At the ML-r2SCAN with HSE06's shift level, 79.1TiO2·16.3P2O5·4.7PbO glass (remark: a learned potential made the glass; this method failed a lab check) shows a predicted Tauc gap of 4.09 eV.
According to an ML model of the study of a defect (r2SCAN, against HSE06's band edges, with one trapped carrier's self-interaction removed), interstitial Zn in CdBe2Se3 [Fdd2] (remark: further charges may be stable) has a ΔHf of the defect at EF = E_VBM + Eg/2 in its most favorable growth limit of 2.91 eV.
At the ML-r2SCAN+rVV10 level, the Ag (111)/MnP-type PdSi (111) interface (remark: this method failed a lab check) shows an interface separation energy of 2.16 J m⁻².
According to ML-hybrid DFT (HSE06), antisite nitrogen on the calcium sublattice in monoclinic Ca4 N12 O1 P6 [Pm, monoclinic] (remark: further charges may be stable) has a transition level ε(-/0) measured from the VBM of 1.60 eV.
According to ML-DFT (r2SCAN), the (10-10) facet of trigonal Cu2 Ge2 La1 [P-3m1, trigonal] has a γ_surf of 1.22 J m⁻².
According to ML-DFT (r2SCAN), Lu3Tc on amorphous Al2O3 (remark: a learned potential made the glass) has an unrelaxed work of separation of 3.54 J m⁻².
At the ML-DFT (r2SCAN) level, monoclinic Pu1 Sb3 [C2/m, monoclinic] shows a predicted energy band gap of 0.00 eV.
According to ML-r2SCAN+U+rVV10, tetragonal Cl4 Co1 Ra1 [I4_1/amd, tetragonal] has an electron effective mass m* of 29 m_e.
At the ML-r2SCAN+rVV10 level, 1L HfSe2 on a Td-WTe2 electrode shows an unrelaxed work of separation W_sep of 0.25 J m⁻².
At the ML-r2SCAN+rVV10 level, the (01-1) facet of triclinic C7H15ClN2O4 [P1, triclinic] shows a VBM depth below vacuum of 6.08 eV.
At the ML-DFT (r2SCAN) level, the (011) surface of ZnAu2O4 [P1] shows a VBM depth below vacuum of 6.54 eV.
At the ML-r2SCAN+rVV10 level, monoclinic Br5 Ca1 Hg1 Rb1 [C2/c, monoclinic] shows a valence-band hole effective mass of 3.21 m_e.
According to ML-r2SCAN+rVV10 with HSE06 band edges, Fd-3m Gd2Ti2O7(100) on Fd-3m ZnAl2S4(100) (remark: 4f levels left out) has a VBO (film relative to the substrate) of -1.85 eV.
At the ML-r2SCAN+rVV10 level, As and Te on each other's sites in AsTe2 [C2] (charge: 0) shows a formation energy of a close antisite pair of 0.26 eV.
At the ML-r2SCAN+U+rVV10 level, the (010) surface of NaMoReO7 [Cmc21] shows a VBM depth below vacuum of 7.71 eV.
At the ML-r2SCAN on a learned potential's paths level, Mg_i migration in monoclinic ordered Mg0.75Zn0.25O [Cm, monoclinic] (ion charge: 2, path: the easiest) shows an E_mig of 0.76 eV.
At the ML-DFT (r2SCAN) level, trigonal Ba1 Se4 Sn1 Zn1 [P3_1, trigonal] shows a G of 15.9 GPa.
At the ML-r2SCAN with HSE06 band edges level, an interstitial magnesium atom in orthorhombic ordered Sn0.5Si0.5O2 [Cmmm, orthorhombic] (growth conditions most conducive to defect formation) (remark: further charges may be stable) shows a defect formation enthalpy with the Fermi energy at midgap of 1.71 eV.
According to ML-r2SCAN+rVV10, I41/amd Sn(110) on F-43m BP(111)A, fit 2 (remark: this method failed a lab check) has a work of separation per unit area of 1.94 J m⁻².
At the ML-r2SCAN with HSE06's shift level, Ge35Se55S10 glass (remark: a learned potential made the glass; this method failed a lab check) shows a predicted Tauc gap of 1.52 eV.
According to ML-r2SCAN with HSE06 band edges, substitutional nitrogen on the sulfur site in tetragonal Ag1 Ga1 S4 Si1 [I-4, tetragonal] (remark: further charges may be stable) has a transition level ε(-/0) measured from the VBM of 0.97 eV.
At the ML-r2SCAN with hybrid band edges level, 1L WSe2 covered by Ti0.7Si0.3O2 (remark: a learned potential made the glass; this method failed a lab check) shows a conduction band discontinuity (barrier for electrons) of 0.02 eV.
According to ML-r2SCAN with HSE06's shift, 46La2O3·54SiO2 glass (remark: a learned potential made the glass; this method failed a lab check) has a predicted Tauc gap of 5.85 eV.
At the ML-r2SCAN+rVV10 level, the (010) facet of orthorhombic Al1 Ca1 Ga1 S4 [Fddd, orthorhombic] shows a γ_surf of 0.60 J m⁻².